Formula & Symmetry & Case & Functional & Result \\
\hline
PbIr₂GaP & I4mm & - & ML-DFT (r2SCAN) & K0 109 GPa \\
Zr4O & Cmce & - & ML-DFT-PBEsol & modulus of rigidity (G) 61 GPa \\
Ni₄Pd₄In & C2/m & - & ML-DFT (r2SCAN) & modulus of rigidity (G) 55 GPa \\
SrCa₂Ge₃O₉ & P1̄ & (010) surface, from the bulk band edges & ML-hybrid DFT (HSE06) & ionization potential 7.59 eV \\
H₁₁N₁₅O₄F & P2₁/c & - & ML-r²SCAN+rVV10 & electron band mass 21.8 m₀ \\
Ir (111) contact to single-layer h-BN & - & - & ML-r²SCAN+rVV10 & energy per unit area to separate the interface into unrelaxed slabs 0.44 J/m2 \\
In₂ThSe₃ & P4₁ & temperature: 300 & ML-r²SCAN+rVV10 & mean κ_lat at 300 K with no phonon–isotope scattering (r2SCAN phonon BTE) 0.59 W m-1 K-1 \\
Ag₂Rh₃O₈ & C2/m & - & ML-DFT (r2SCAN) & resistivity ρ at 300 K 154 μΩ cm \\